Machine-learning estimates, not calculations

estimated HSE06 run on BeO (space group P63mc, #186), interstitial S diffusion, wurtzite, neutral finished: migration barrier = 1.53 eV
ML-HSE06 run on HfO2 (space group P21/c), Cr migration by the interstitial mechanism, monoclinic, charge +2 finished: migration barrier = 2.83 eV
ML-predicted r²SCAN run on TiN (space group Fm-3m, #225), vanadium–vacancy pair moving on the N sublattice, rock-salt finished: migration barrier = 3.66 eV
estimated r²SCAN run on GaP (space group F-43m), Zr migration by the interstitial mechanism, zinc-blende, charge +1 finished: migration barrier = 1.92 eV
ML-r²SCAN run on ZrO2 (space group P42/nmc, #137), interstitial Ni diffusion, tetragonal, neutral finished: migration barrier = 1.02 eV
surrogate r²SCAN run on ZrN (space group Fm-3m, #225), Ag–vacancy pair moving on the Zr sublattice, rock-salt finished: migration barrier = 3.25 eV
surrogate HSE06 run on GaSb (space group F-43m, #216), Ag–vacancy pair moving on the Ga sublattice, zinc-blende, +1 charge state finished: migration barrier = 1.44 eV
estimated r²SCAN run on La2O3 (space group P-3m1, #164), interstitial Sn diffusion, hexagonal, +2 charge state finished: migration barrier = 1.18 eV
estimated r²SCAN run on ZnTe (space group F-43m, #216), Br–vacancy pair moving on the Te sublattice, zinc-blende, +2 charge state finished: migration barrier = 1.69 eV
ML-r²SCAN run on TiO2 (space group P42/mnm, #136), interstitial Sb diffusion, rutile, +3 charge state finished: migration barrier = 1.49 eV
ML-predicted r²SCAN run on Si2N2O (space group Cmc21), C migration by the vacancy mechanism, orthorhombic, on N's site, paired with a vacancy of N, charge 0 finished: migration barrier = 4.6 eV
ML-predicted r²SCAN run on SiGe (space group F-43m, #216), interstitial O diffusion, ordered zinc-blende, -2 charge state finished: migration barrier = 1.74 eV
ML-estimated r²SCAN run on LiTaO3 (space group R3c, #161), interstitial Ge diffusion, rhombohedral, neutral finished: migration barrier = 0.77 eV
surrogate r²SCAN run on SiC (space group P63mc, #186), Zn–vacancy pair moving on the C sublattice, 4H, +2 charge state finished: migration barrier = 4.26 eV
surrogate r²SCAN run on InGaAs2 (space group P-4m2, #115), interstitial Zn diffusion, ordered zinc-blende, neutral finished: migration barrier = 0.59 eV
estimated r²SCAN run on Sc2O3 (space group Ia-3, #206), interstitial Zr diffusion, bixbyite, +4 charge state finished: migration barrier = 2.37 eV
estimated r²SCAN run on AlAs (space group F-43m, #216), interstitial O diffusion, zinc-blende, -2 charge state finished: migration barrier = 1.93 eV